Estimated by a model fitted to DFT

Task: estimate the ML-estimated r2SCAN+rVV10 result for rhombohedral TlBiS2(10-14) on top of cubic ZrCoBi(110).
Answer: work of separation 1.36 J/m²

Task: estimate the ML-estimated r2SCAN+rVV10 result for Im-3m K(100) on Pca21 ZrO2(100) (remark: this method failed a lab check: work of separation).
Answer: work of separation 0.66 J/m²

Q: What does ML-estimated r2SCAN+rVV10 give for rhombohedral Ni3S2(10-11) on top of hexagonal Er(10-10)?
A: The work of separation is 3.39 J/m².

Q: What does ML-estimated r2SCAN+rVV10 give for orthorhombic W2C(101) on top of tetragonal KN3(100) (remark: this method failed a lab check: work of separation)?
A: The work of separation is 1.19 J/m².

Q: What does ML-estimated r2SCAN+rVV10 give for tetragonal Cr5B3(001) on top of hexagonal Ru(10-10)?
A: The work of separation is 6.29 J/m².

Task: estimate the ML-estimated r2SCAN+rVV10 result for tetragonal Nb3B2(110) on top of monoclinic Ni3Sn4(20-1).
Answer: work of separation 3.3 J/m²

Task: estimate the ML-estimated r2SCAN+rVV10 result for Hf(0001) on Sr-ended SrHfO3(101) (orthorhombic perovskite structure) (remark: this method failed a lab check: a work of adhesion's change between two substrates).
Answer: work of separation 1.4 J/m²

Q: What does ML-estimated r2SCAN+rVV10 give for Fm-3m Ac(110) on Fd-3m ZnCr2O4(110) (remark: this method failed a lab check: work of separation)?
A: The work of separation is 3.22 J/m².